Output of a DFT surrogate for possibly hypothetical materials:

We ran ML-DFT-r2SCAN on HfCuBi in F-43m and found that its interband ε2 (1.5 eV) is 22.4.
When orthorhombic Co3RhSb4 in Pmmm is calculated with ML-DFT-r2SCAN, the lowest plasma frequency is 3.22 eV.
We ran ML-DFT-r2SCAN on tetragonal La6MnRh in I4/mmm and found that its cohesive energy is 4.28 eV/atom.
When rhombohedral La6Mo4Pd3Au in R-3m is calculated with ML-DFT-r2SCAN, the resistivity times mean free path along best axis is 19.0 ×10⁻¹⁶ Ω m².
We ran ML-r²SCAN+rVV10 shifted to the HSE06 gap on monoclinic FeCuBS3 in C2/m and found that its onset of direct absorption at 1 per μm is 1.77 eV.
When TlErS2 in R-3m is calculated with ML-r²SCAN+rVV10, the distance to the next conduction band is 0.38 eV.
When cubic Cu6VNbSe8 in F-43m is calculated with ML-DFT-r2SCAN, the distance to the next valence band of its spin is 0.008 eV.
We ran ML-DFT-r2SCAN on monoclinic Sr2Ni2Au3 in C2/m and found that its mean sound speed is 1.88 km/s.
When trigonal Ni5HgAl4Sb2 in P-3m1 is calculated with ML-DFT-r2SCAN, the volume is 16.0 Å³/atom.
We ran ML-DFT-r2SCAN on rhombohedral TlOsF6 in R-3 and found that its vibrational free energy (100 K) is 40.6 meV/atom.
When InSiCl3 in P-31m is calculated with ML-r²SCAN+rVV10, the Poisson ratio is 0.307.
When rhombohedral PbSnS2 in R3m is calculated with ML-r²SCAN+rVV10 and r²SCAN, the largest longitudinal d is 77.4 pC/N.
We ran ML-DFT-r2SCAN on hexagonal YZrIrAl3 in P63mc and found that its size of the spin polarisation at Fermi level is 13.1 %.
When rhombohedral Co2PtRhAu4S6 in R3m is calculated with ML-r²SCAN+rVV10, the wavelength (dip in reflectance) is 493 nm.
We ran ML-r²SCAN+rVV10 on orthorhombic La4TeP2Se in Imma and found that its reflectance (450 nm) is 28.6 %.
When rhombohedral NbGaGePdO6 in R-3m (at 300 K) is calculated with ML-DFT-r2SCAN, the frequency below which heat is carried (90%) is 178 cm-1.